Estimates for ideal, clean interfaces

We ran estimated r2SCAN+rVV10 on BaO(100) on a Cu2CdGeTe4(001) substrate and found that its work of separation is 0.65 J/m².
When W(110) bonded to rutile-structured GeO2(101) is calculated with estimated r2SCAN+rVV10 (remark: this method failed a lab check: a work of adhesion's change between two substrates), the work of separation is 3.18 J/m².
When Co(0001) bonded to VSi2(11−21) is calculated with estimated r2SCAN+rVV10 (remark: this method has passed no lab check, and failed one on pairs that react), the work of separation is 4.57 J/m².
We ran estimated r2SCAN+rVV10 on MnTe(0001) on a BaCu2Se2(100) substrate and found that its work of separation is 0.88 J/m².
When ZrB2(0001) on a CoSn(0001) substrate is calculated with estimated r2SCAN+rVV10, the work of separation is 5.15 J/m².
When TiN(001) bonded to Mo2N(101) is calculated with estimated r2SCAN+rVV10 (remark: this method has passed no lab check, and failed one on pairs that react), the work of separation is 2.84 J/m².
When Pnma Pt3Ge2(100) on Pm-3m SrMg(110) is calculated with estimated r2SCAN+rVV10, the work of separation is 3.31 J/m².
When P63/mmc Ru(10-10) on P63mc GaN(10-10) is calculated with estimated r2SCAN+rVV10 (remark: this method failed a lab check: work of separation), the work of separation is 2.76 J/m².
When NiSb(10-10) on a Xe(111) substrate is calculated with estimated r2SCAN+rVV10 (remark: this method failed a lab check: work of separation), the work of separation is 0.17 J/m².
When P-6m2 TaN(11-20) on Pm-3m LaMg(110) is calculated with estimated r2SCAN+rVV10, the work of separation is 2.88 J/m².
When TaAs(103) on a Ta(100) substrate is calculated with estimated r2SCAN+rVV10, the work of separation is 3.6 J/m².
When TaB2(10-12) on a RbLaS2(10-14) substrate is calculated with estimated r2SCAN+rVV10 (remark: this method failed a lab check: work of separation), the work of separation is 1.48 J/m².